Estimated by a model fitted to DFT

According to ML-r²SCAN+rVV10, silver(001) on top of zirconia(111) (baddeleyite type) (remark: this method failed a lab check: a work of adhesion's change between two substrates) has a reversible work per unit area to separate the interface into two free surfaces of 0.69 J m⁻². According to ML-r²SCAN+rVV10, a germanium telluride (11-20) (R3m)/copper aluminum ditelluride (103) (I-42d) stack has a work per unit area to separate the interface into two free surfaces of 0.45 J m⁻². At the ML-r²SCAN+rVV10 level, a platinum manganese (110) (P4/mmm)/SrPd<sub>5</sub>(0001) (P6/mmm) stack shows a work per unit area to separate the interface into two free surfaces of 3.75 J m⁻². According to ML-r²SCAN+rVV10, a ScRh<sub>3</sub>(100) (Pm-3m)/cobalt disilicide (111) (Fm-3m) stack has a work per unit area to separate the interface into two free surfaces of 4.58 J m⁻². At the ML-r²SCAN+rVV10 level, a tungsten diboride (0001) (P6<sub>3</sub>/mmc)/boron nitride (100) (F-43m) stack (remark: this method failed a lab check: work of separation) shows a work per unit area to separate the interface into two free surfaces of 4.59 J m⁻². According to ML-r²SCAN+rVV10, a Ca<sub>3</sub>BN<sub>3</sub>(110) (P4/mmm)/selenium dioxide (100) (P4<sub>2</sub>/mbc) stack has a work per unit area to separate the interface into two free surfaces of 1 J m⁻². According to ML-r²SCAN+rVV10, a holmium(10-10) (P6<sub>3</sub>/mmc)/Hf<sub>2</sub>Ge(112) (I4/mcm) stack has a work per unit area to separate the interface into two free surfaces of 3.09 J m⁻². At the ML-r²SCAN+rVV10 level, cerium(001) on top of Si-terminated FeSi-structured cobalt monosilicide (111) (remark: this method has passed no lab check, and failed one on pairs that react) shows a reversible work per unit area to separate the interface into two free surfaces of 3.78 J m⁻². At the ML-r²SCAN+rVV10 level, a silica(01-11) (P3<sub>2</sub>21)/Si<sub>3</sub>Ge(112) (P-4m2) [diamond structure (110)] stack shows a work per unit area to separate the interface into two free surfaces of 1.89 J m⁻². At the ML-r²SCAN+rVV10 level, a tantalum dioxide (110) (P4<sub>2</sub>/mnm)/antimony(0001) (R-3m) stack shows a work per unit area to separate the interface into two free surfaces of 0.51 J m⁻². At the ML-r²SCAN+rVV10 level, Pnma PtSi(100) on Pnma MoO3(100) (remark: this method failed a lab check: work of separation) shows a work per unit area to separate the interface into two free surfaces of 1.33 J m⁻². According to ML-r²SCAN+rVV10, a molybdenum disilicide (110) (I4/mmm)/strontium titanate (100) (Pm-3m) stack (remark: this method failed a lab check: work of separation) has a work per unit area to separate the interface into two free surfaces of 1.36 J m⁻². At the ML-r²SCAN+rVV10 level, a tetrairon nitride (100) (Pm-3m)/sodium tetrafluoroaluminate (010) (Cmcm) stack (remark: this method failed a lab check: work of separation) shows a work per unit area to separate the interface into two free surfaces of 0.4 J m⁻². According to ML-r²SCAN+rVV10, P6222 NbSi2(10-11) on R-3c Ga2O3(01-12) (remark: this method failed a lab check: work of separation) has a work per unit area to separate the interface into two free surfaces of 1.88 J m⁻². According to ML-r²SCAN+rVV10, a praseodymium dihydride (111) (Fm-3m)/cobalt disilicide (111) (Fm-3m) stack has a work per unit area to separate the interface into two free surfaces of 2.94 J m⁻². At the ML-r²SCAN+rVV10 level, a Ca<sub>4</sub>As<sub>2</sub>O(001) (I4/mmm)/thorium(IV) nitride (0001) (R-3m) stack shows a work per unit area to separate the interface into two free surfaces of 0.93 J m⁻². According to ML-r²SCAN+rVV10, Fm-3m LaSe(100) on P63/mmc BaAgP(10-10) (remark: this method failed a lab check: work of separation) has a work per unit area to separate the interface into two free surfaces of 0.85 J m⁻². According to ML-r²SCAN+rVV10, a Ti<sub>3</sub>AlC(100) (Pm-3m)/bismuth indate (010) (Pna2<sub>1</sub>) stack (remark: this method failed a lab check: work of separation) has a work per unit area to separate the interface into two free surfaces of 3.25 J m⁻². At the ML-r²SCAN+rVV10 level, a Cu<sub>2</sub>SnTe<sub>3</sub>(010) (Imm2)/ScPdSb(100) (F-43m) stack (remark: this method failed a lab check: work of separation) shows a work per unit area to separate the interface into two free surfaces of 1.06 J m⁻². According to ML-r²SCAN+rVV10, cadmium(0001) on top of rutile-structured osmium dioxide (101) (remark: this method has passed no lab check, and failed one on pairs that react) has a reversible work per unit area to separate the interface into two free surfaces of 1.16 J m⁻². At the ML-r²SCAN+rVV10 level, a copper(100) (Fm-3m)/molybdenum phosphide (0001) (P-6m2) stack shows a work per unit area to separate the interface into two free surfaces of 3.97 J m⁻². At the ML-r²SCAN+rVV10 level, a MgAg(110) (Pm-3m)/TiTc(111) (Pm-3m) stack shows a work per unit area to separate the interface into two free surfaces of 2.7 J m⁻². At the ML-r²SCAN+rVV10 level, a tungsten carbide (11-20) (P-6m2)/Ir<sub>3</sub>Si<sub>4</sub>(100) (Pnma) stack shows a work per unit area to separate the interface into two free surfaces of 4.02 J m⁻². At the ML-r²SCAN+rVV10 level, a SRO(100) (Pnma)/yttrium sesquicarbide (110) (I-43d) stack shows a work per unit area to separate the interface into two free surfaces of 3.45 J m⁻². According to ML-r²SCAN+rVV10, a copper dialuminide (101) (I4/mcm)/vanadium diboride (10-11) (P6/mmm) stack has a work per unit area to separate the interface into two free surfaces of 2.56 J m⁻². According to ML-r²SCAN+rVV10, a diplatinum silicide (100) (I4/mmm)/tantalum hemicarbide (01-11) (P-3m1) stack has a work per unit area to separate the interface into two free surfaces of 3.52 J m⁻². According to ML-r²SCAN+rVV10, a titanium monoboride (001) (Pnma)/dimolybdenum nitride (001) (I4<sub>1</sub>/amd) stack has a work per unit area to separate the interface into two free surfaces of 5.51 J m⁻². According to ML-r²SCAN+rVV10, a Ba<sub>5</sub>Nb<sub>4</sub>O<sub>15</sub>(0001) (P-3m1)/antimony telluride (0001) (R-3m) stack has a work per unit area to separate the interface into two free surfaces of 0.32 J m⁻². At the ML-r²SCAN+rVV10 level, a Pd<sub>3</sub>Sn(111) (Pm-3m)/silver(111) (Fm-3m) stack shows a work per unit area to separate the interface into two free surfaces of 2.61 J m⁻². According to ML-r²SCAN+rVV10, Pnnm Pd2B(010) on R-3c Al2O3(01-12) (remark: this method failed a lab check: work of separation) has a work per unit area to separate the interface into two free surfaces of 1.18 J m⁻². At the ML-r²SCAN+rVV10 level, P63/mmc Ti3AlC2(0001) on Pmc21 AlGaN2(010) [wurtzite (10-10)] (remark: this method failed a lab check: work of separation) shows a work per unit area to separate the interface into two free surfaces of 4.06 J m⁻². At the ML-r²SCAN+rVV10 level, P4/mbm Hf3Si2(110) on P2/c GdTaO4(010) (remark: this method failed a lab check: work of separation) shows a work per unit area to separate the interface into two free surfaces of 2.18 J m⁻².